{"compound": "SrMgZnAs2", "space_group": "P-3m1, trigonal", "method": "ML-r²SCAN+rVV10", "Debye temperature θD from the average phonon frequency [K]": 302}
{"compound": "CaFe5O7", "space_group": "P21/m", "method": "ML-r²SCAN+U", "Debye temperature θD from the average phonon frequency [K]": 610}